Surrogate-model predictions

| formula | functional | remark | W_sep [J m⁻²] |
|---|---|---|---|
| Mo3Si(110) deposited on Co2MnGe(110) | estimated r²SCAN+rVV10 | - | 4.73 |
| SrCl2(110) deposited on Ca3SnO(110) | estimated r²SCAN+rVV10 | - | 0.91 |
| NbSi2(10-11) deposited on CaGe2O5(010) | estimated r²SCAN+rVV10 | this method failed a lab check: work of separation | 0.98 |
| Pm-3m HfRu(110) on Pm-3m YPt3(110) | estimated r²SCAN+rVV10 | - | 4.85 |
| Zn(0001) in contact with B-terminated aluminium diboride-structured TaB2(0001) | estimated r²SCAN+rVV10 | this method has passed no lab check, and failed one on pairs that react | 1.61 |
| FeSi(110) deposited on BeSe(110) | estimated r²SCAN+rVV10 | - | 0.91 |
| Pt(100) deposited on Si(100) | estimated r²SCAN+rVV10 | this method failed a lab check: work of separation | 5.67 |
| B6As(10-11) deposited on Ba2BiSbO6(11-20) | estimated r²SCAN+rVV10 | - | 2.59 |
| Cu2ZnSnS4(001) deposited on Si3Ge(110) [diamond structure (100)] | estimated r²SCAN+rVV10 | - | 1.46 |
| LiPd(0001) deposited on Si2CN4(100) | estimated r²SCAN+rVV10 | this method failed a lab check: work of separation | 1.87 |
| InTe(100) deposited on Fe2B(001) | estimated r²SCAN+rVV10 | - | 2.45 |
| Pb(111) in contact with ilmenite-structured ZnTiO3(10−14) | estimated r²SCAN+rVV10 | this method failed a lab check: a work of adhesion's change between two substrates | 0.53 |
| TiSi2(021) [Cmcm] deposited on CuAlSe2(101) | estimated r²SCAN+rVV10 | this method failed a lab check: work of separation | 0.97 |
| Na(110) on C(110) (diamond structure) | estimated r²SCAN+rVV10 | this method failed its lab check | 1.56 |
| Fm-3m VN(100) on P63/mmc Cr2AlC(10-10) | estimated r²SCAN+rVV10 | - | 1.59 |
| Ag2MoO4(110) deposited on SiC2N4(110) | estimated r²SCAN+rVV10 | - | 0.87 |
| GaSb(110) deposited on FeGa3(101) | estimated r²SCAN+rVV10 | - | 1.73 |
| Fm-3m VH2(111) on P63/mmc C(0001) | estimated r²SCAN+rVV10 | - | 0.45 |
| Pnma MoGe2(101) on I4/mmm Pr2O2Te(101) | estimated r²SCAN+rVV10 | this method failed a lab check: work of separation | 1.15 |
| TaB(010) deposited on AgAlS2(101) | estimated r²SCAN+rVV10 | this method failed a lab check: work of separation | 2.62 |
| Cu3Ge(001) deposited on SiGe(110) | estimated r²SCAN+rVV10 | this method failed a lab check: work of separation | 1.97 |
| PbTe(100) deposited on CeO2(111) | estimated r²SCAN+rVV10 | - | 0.57 |
| Fe3Al(100) deposited on fcc Co(111) | estimated r²SCAN+rVV10 | - | 4.72 |
| YZn(100) deposited on Co2Si(100) | estimated r²SCAN+rVV10 | - | 4.37 |